Estimated by a model fitted to DFT

ML-estimated r2SCAN+rVV10 gives ZrIr3(100) on top of ZrRh3(111) a work of separation (WoS) of 4.93 J/m².
ML-estimated r2SCAN+rVV10 predicts that TiAl(110) on top of MgTa2O6(100) (remark: this method failed a lab check: work of separation) has a work of separation (WoS) of 1.5 J/m².
ML-estimated r2SCAN+rVV10 predicts that Pm-3m YPd3(110) on Fd-3m LuRh2(100) has a work of separation (WoS) of 3.65 J/m².
ML-estimated r2SCAN+rVV10 predicts that Fm-3m Pd(110) on R3c BiAlO3(11-20) (remark: this method failed a lab check: work of separation) has a work of separation (WoS) of 1.77 J/m².
ML-estimated r2SCAN+rVV10 predicts that P63/mmc Re(0001) on Im-3m Li(110) has a work of separation (WoS) of 2.45 J/m².
ML-estimated r2SCAN+rVV10 gives BiNbO4(010) on top of Ba5Nb4O15(0001) a work of separation (WoS) of 0.84 J/m².
ML-estimated r2SCAN+rVV10 gives KI(100) on top of AlN(10-10) a work of separation (WoS) of 0.77 J/m².
ML-estimated r2SCAN+rVV10 gives tetragonal MoO2(001) on top of ErSb(100) a work of separation (WoS) of 1.51 J/m².